Formula, Symmetry, Theory, Static dielectric constant
K2PtH4, P42/mnm, ML-DFT-r2SCAN, 5.38
tetragonal Cu4Zr3O10, I4/mmm, ML-DFT-r2SCAN, 36.0
monoclinic CaSb2F12, C2, ML-r2SCAN and r2SCAN+rVV10, 4.35
monoclinic Rb2MoO2S2, C2/c, ML-r2SCAN and r2SCAN+rVV10, 5.94
orthorhombic BaSrPa4O12, Pnma, ML-DFT-r2SCAN, 24.5
orthorhombic GaAlGeO5, Pnnm, ML-DFT-r2SCAN, 8.3
tetragonal LiInSe2, I-42d, ML-r2SCAN+rVV10, 8.1
trigonal BaAlCH, P3m1, ML-DFT-r2SCAN, 18.4
monoclinic SrGa2GeO6, C2/c, ML-DFT-r2SCAN, 9.0
Li11TiAs5, C2, ML-r2SCAN and r2SCAN+rVV10, 14.7
rhombohedral Pb4MgS5, R-3m, ML-r2SCAN+rVV10, 90
tetragonal BaZnS2, I-42d, ML-DFT-r2SCAN, 14.9
rhombohedral CsRhF6, R-3, ML-DFT-r2SCAN, 5.61
rhombohedral Rb2Zn(CO3)2, R-3m, ML-DFT-r2SCAN, 7.5
monoclinic LiDyP4O12, C2/c, ML-DFT-r2SCAN, 6.16
monoclinic Sr4TiO6, Cc, ML-DFT-r2SCAN, 18.2
monoclinic Cs3Rb3ZnS4, P21/c, ML-DFT-r2SCAN, 8.7
rhombohedral Na5La4Si4O16F, R-3, ML-DFT-r2SCAN, 13.6
monoclinic Li4Zn2SiGeS8, P21, ML-DFT-r2SCAN, 7.4
Ba2Sr2Ni8CrV7O32, P1, ML-r2SCAN+U and HSE06, 12.3
tetragonal Na10O3Cl4, I4/mmm, "ML-r2SCAN, with HSE06's ε∞", 9.4
PbGe(YO3)2, R-3, ML-DFT-r2SCAN, 30.6
triclinic K3Nb2Ni2P3O16, P-1, ML-DFT-r2SCAN, 10.0
orthorhombic LuAl3O6, Cmcm, ML-r2SCANh, 11.6